ML estimates for real and hypothetical materials (not first-principles results)

formula	space group	theory	result
K3Sc2In7SbSe16	P1, #1	ML-r2SCAN+rVV10	estimated spin-orbit-corrected direct band-gap energy 1.01 eV
NaCuZrSe3	Cmcm, #63	ML-hybrid DFT (HSE06)	refractive index anisotropy (Δn) 0.827
HoPd3B	Pm-3m, #221	ML-DFT (r2SCAN)	F_vib(298 K) -30 meV atom⁻¹
V4Ga10Sb5Te12	I4/mmm, #139	ML-r2SCAN+rVV10	spin polarization ratio at the Fermi level 30 %
BaPaI5O7	Pmma, #51	ML-r2SCAN and r2SCAN+rVV10	below-gap reflectance 0.130
In2TiZn2	C2/m, #12	ML-DFT (r2SCAN)	resistivity scaling figure of merit ρλ for the best axis 15.6 ×10⁻¹⁶ Ω m²
VFe9B2	R3m, #160	ML-DFT (r2SCAN)	Curie–Weiss θ 943 K
CuIn2BiO6	R3	ML-DFT (r2SCAN)	electronic DOS at the Fermi energy 0.114 per eV per atom
Na3AsO2S2	Pbca	ML-r2SCAN + spin-orbit coupling	conduction-band spin-splitting coefficient α 0.0000 eV Å
Ni2RhS4	Imma, #74	ML-DFT (r2SCAN)	imaginary part of the dielectric constant due to interband transitions at 5 eV 4.70
SmNbO4	P2/c, #13	ML-DFT (r2SCAN)	F_vib(100 K) 65.5 meV atom⁻¹
Mg2Cu2Au2ZnAl	P-4m2	ML-DFT (r2SCAN)	resistivity scaling figure of merit ρλ for the best axis 9.6 ×10⁻¹⁶ Ω m²
La2FeRh	R3m	ML-r2SCAN+rVV10	lowest volume plasmon energy Ep 10.0 eV
LaYO3	P21/c, #14	ML-r2SCAN shifted to the HSE06 gap	birefringence (λ = 589 nm) 0.047
MgNi3Ga2	P63/mmc, #194	ML-DFT (r2SCAN)	magnitude of the spin polarization at the Fermi level 2.4 %
Sr3Sc2O5S	P4/mmm, #123	ML-DFT (r2SCAN)	estimated smallest valence-to-conduction band separation at the same k-point 3.74 eV